ML-r²SCAN gives ZnSr2Ti2O7 (Imm2) an electron band mass of 1.43 mₑ.
ML-r²SCAN predicts that RhLaO3 (Cmcm, no. 63) has an electron band mass of 1.48 mₑ.
ML-r2SCAN+rVV10 gives Ga3Sb6SeBr13 (R-3c, no. 167) an electron band mass of 0.96 mₑ.
ML-r²SCAN predicts that BaSe2H2 (P2_1/c, no. 14) has an electron band mass of 0.72 mₑ.
ML-r²SCAN predicts that UNa5O6 (C2/m, no. 12) has an electron band mass of 33 mₑ.
ML-r2SCAN+U predicts that MoInZnCl6 (P-1, no. 2) has an electron band mass of 2.02 mₑ.
ML-r2SCAN+rVV10 gives LiFr2H3 (C2/c, no. 15) an electron band mass of 0.54 mₑ.
ML-r2SCAN+rVV10 gives Ra3Na3Sb2P (Pn-3, no. 201) an electron band mass of 0.28 mₑ.
ML-r2SCAN+rVV10 predicts that FrNa2PS4 (I-42m) has an electron band mass of 0.66 mₑ.
ML-r2SCAN+U gives TiInBr6 (R-3) an electron band mass of 2.9 mₑ.
ML-r2SCAN+rVV10 gives C10H14P4O2 (Cc) an electron band mass of 3.3 mₑ.
ML-r²SCAN gives GaCuS2 (Pna2_1, no. 33) an electron band mass of 0.183 mₑ.
ML-r2SCAN+rVV10 gives Cs3Sb (Fm-3m, no. 225) an electron band mass of 0.254 mₑ.
ML-r2SCAN+rVV10 predicts that YHP2O7·3H2O (Aea2, no. 41) has an electron band mass of 0.72 mₑ.
ML-r2SCAN+rVV10 gives PbCa3S4 (P2_1/m, no. 11) an electron band mass of 0.40 mₑ.
ML-r2SCAN+rVV10 predicts that InTlK2Cl6 (P-3m1, no. 164) has an electron band mass of 0.82 mₑ.